# Values estimated by a neural network for known or invented materials (not simulated directly)

Ba6PrTe7Se12 in Cm; ML-r2SCAN+rVV10; lowest plasma frequency: 0.11 eV
Y<sub>6</sub>Rh<sub>2</sub>As in C2/m, no. 12; ML-r2SCAN+rVV10; lowest plasma frequency: 1.68 eV
La3Al2Ca3 in Cmcm; ML-r2SCAN meta-GGA; lowest plasma frequency: 1.27 eV
BaCuAgGe<sub>2</sub>Pd<sub>3</sub> in Cm, no. 8; ML-r2SCAN meta-GGA; lowest plasma frequency: 2.51 eV
Tb<sub>3</sub>Zn<sub>11</sub> in Immm, no. 71; ML-r2SCAN meta-GGA; lowest plasma frequency: 3.42 eV
Sc<sub>6</sub>MnZn<sub>5</sub> in Immm, no. 71; ML-r2SCAN meta-GGA; lowest plasma frequency: 3.21 eV
SrPd<sub>4</sub>Zn<sub>2</sub>Al in Cmmm, no. 65; ML-r2SCAN meta-GGA; lowest plasma frequency: 4.07 eV
ZrAl<sub>12</sub>Ni<sub>9</sub>Pt<sub>8</sub> in P31m, no. 157; ML-r2SCAN meta-GGA; lowest plasma frequency: 2.92 eV
BaLa<sub>2</sub>Al<sub>6</sub>Cu<sub>27</sub> in P6<sub>3</sub>/mmc, no. 194; ML-r2SCAN meta-GGA; lowest plasma frequency: 2.97 eV
Y2NiAl in P4/mmm; ML-r2SCAN meta-GGA; lowest plasma frequency: 3.49 eV
CaAu<sub>2</sub>Zn<sub>4</sub> in Pnma, no. 62; ML-r2SCAN meta-GGA; lowest plasma frequency: 3.69 eV
La<sub>2</sub>CuZn<sub>3</sub>Ge<sub>4</sub> in P-4m2, no. 115; ML-r2SCAN meta-GGA; lowest plasma frequency: 1.81 eV
Co<sub>8</sub>AuSe<sub>2</sub> in Cm, no. 8; ML-r2SCAN meta-GGA; lowest plasma frequency: 2.08 eV
CoAgSb<sub>4</sub> in P2<sub>1</sub>/c, no. 14; ML-r2SCAN meta-GGA; lowest plasma frequency: 2.27 eV
Co<sub>2</sub>Tc<sub>2</sub>NiC<sub>3</sub> in P-4m2, no. 115; ML-r2SCAN meta-GGA; lowest plasma frequency: 2.10 eV
MgAg3In in Cmcm; ML-r2SCAN meta-GGA; lowest plasma frequency: 6.72 eV
La2AlSn in P21/m; ML-r2SCAN meta-GGA; lowest plasma frequency: 1.27 eV
MgAg<sub>6</sub>Pd in P4/mmm, no. 123; ML-r2SCAN meta-GGA; lowest plasma frequency: 7.01 eV
Ca<sub>2</sub>CuAuSb<sub>2</sub> in P-6m2, no. 187; ML-r2SCAN+rVV10; lowest plasma frequency: 0.39 eV
V4SiC2S in P-6m2; ML-r2SCAN meta-GGA; lowest plasma frequency: 3.23 eV
TiRhCu in P-62m, no. 189; ML-r2SCAN meta-GGA; lowest plasma frequency: 2.54 eV
Rh6GaAu5 in Cmmm; ML-r2SCAN meta-GGA; lowest plasma frequency: 3.77 eV
Zr<sub>2</sub>Ta<sub>6</sub>Bi<sub>2</sub>C<sub>11</sub>Se<sub>2</sub> in Cm, no. 8; ML-r2SCAN meta-GGA; lowest plasma frequency: 0.92 eV
La<sub>4</sub>Co<sub>3</sub>B<sub>4</sub>Pd<sub>2</sub>Au<sub>3</sub> in Fmmm, no. 69; ML-r2SCAN meta-GGA; lowest plasma frequency: 2.07 eV
Tb<sub>6</sub>Ga<sub>12</sub>Cu<sub>35</sub>Si<sub>4</sub>Pt<sub>3</sub> in P-6m2, no. 187; ML-r2SCAN meta-GGA; lowest plasma frequency: 2.74 eV
La<sub>4</sub>Ti<sub>3</sub>NiTe<sub>3</sub> in P2<sub>1</sub>/m, no. 11; ML-r2SCAN meta-GGA; lowest plasma frequency: 0.98 eV
CaAlMn<sub>4</sub> in Immm, no. 71; ML-r2SCAN meta-GGA; lowest plasma frequency: 1.63 eV
P<sub>2</sub>CoNi<sub>6</sub> in Fmmm, no. 69; ML-r2SCAN meta-GGA; lowest plasma frequency: 2.66 eV
Sr<sub>2</sub>Pt<sub>4</sub>AlSb<sub>3</sub> in P-4m2, no. 115; ML-r2SCAN meta-GGA; lowest plasma frequency: 3.64 eV
SIn<sub>2</sub>Si in P2<sub>1</sub>/m, no. 11; ML-r2SCAN meta-GGA; lowest plasma frequency: 1.92 eV
V<sub>6</sub>CrRh in Cmmm, no. 65; ML-r2SCAN meta-GGA; lowest plasma frequency: 4.35 eV
Ta<sub>3</sub>MnNb<sub>4</sub>GaW<sub>5</sub> in P4/mmm, no. 123; ML-r2SCAN meta-GGA; lowest plasma frequency: 2.86 eV